Neither calculated nor measured, every value below is a machine-learned model's estimate of what the named method would find. Some random noise has been added.

ML-r2SCAN | Os(0001)/GeO₂(110) (rutile structure) with 8.4e14 atoms/cm² of S between film and substrate (remark: not checked against measurements) | interfacial work of separation | about 0.10 J m-2
The value we adopt for the ML-HSE06 binding energy for neutral pair from neutral constituents (positive = bound) of the complex formed by Li at an interstitial site and Na substituting for Sn (Li_{i}–Na_{Sn}) in rutile SnO2 (P4_2/mnm) is 3.7 eV.
ML-r2SCAN work of separation (relaxed, with the impurity staying on whichever surface gives the lower energy) for VB(101) (CrB structure) coated with Sc(0001), with 5.9 atoms of Cl per square nanometre at the boundary (remark: not checked against measurements): 1.8 J m-2.
Our ML-r2SCAN estimate of the dopant segregation energy (best interface site relative to the semiconductor interior, negative if the interface is preferred) for one Cu atom in an interstitial position at the boundary between Si(110) and a film of FeB₄ (relaxed from COD 1512396) (remark: an idealized interface) is about -1.1 eV.
When a pair made of Mg replacing Si and N replacing Ge in zinc blende Si0.5Ge0.5 (ordered alloy phase) is treated with ML-HSE06, the binding energy (positive if they attract) (between neutral defects) is about 2.6 eV.
If you need the best-site segregation energy for the VIr₃ (relaxed from COD 1538096)/SiGe(110) heterointerface hosting the Ga-on-Si substitution (remark: an idealized interface), ML-r2SCAN gives -0.4 eV.
The ML-HSE06 result for the pairing energy for neutral defects (positive means attraction) of a Si atom occupying an O lattice site next to Co at an interstitial site in wurtzite beryllium monoxide (P6₃mc, No. 186) is 6.2 eV.
For Cr on Ge's site next to interstitial Au in diamond-cubic Ge (Fd-3m), the binding energy (positive if they attract) (between neutral defects) at the ML-HSE06 level of theory is 1.38 eV.
ML-r2SCAN puts the segregation energy (final minus initial energy as the dopant leaves the semiconductor interior for the best interface site) for one Cr atom in an interstitial position at the Mo₃Ge (A15)/Si(100) interface (remark: an idealized interface) at about -3.2 eV.
Note that the ML-r2SCAN segregation energy (negative when the best interface site is more stable than a site inside the semiconductor) for Bi substituting for Si sitting between the a-Dy₀.₆Hf₀.₄O₁.₇ film and the SiGe₃(001) surface (remark: an idealized interface; a learned potential made the glass) is -3.34 eV.
The short answer is that the ML-HSE06 binding energy of the complex (positive if bound) for neutral defects for a defect pair of an arsenic-on-strontium substitution and a sodium interstitial defect (As_Sr–Na_i) in tetragonal strontium titanate (I4/mcm) is about 2.3 eV.
For the segregation energy (final minus initial energy as the dopant leaves the semiconductor interior for the best interface site) of ZrGe₂ (C49) on Ge(100) with an extra B atom between lattice sites at the interface (remark: an idealized interface), ML-r2SCAN yields -3.1 eV.
Entry for a Zn–Cu defect pair (Zn$_\text{Si}$–Cu$_\text{i}$) in alpha-quartz SiO$_{2}$ (P3$_{2}$21): ML-HSE06 binding energy E$_{b}$ for neutral pair from neutral constituents (positive = bound) = 7.3 eV.
At the ML-HSE06 level, the binding energy E_b for neutral pair from neutral constituents (positive means attraction) for a Ni dopant on a Zn site complexed with a Ca dopant on a Zn site in zinc telluride (F-43m) is 0.4 eV.
The ML-r2SCAN number for the relaxed work of separation (impurity left on the energetically preferred surface) of the Ir(111)-on-GeO₂(0001) (quartz structure) interface carrying 3/4 ML of H (remark: not checked against measurements) is 0.2 J m-2.
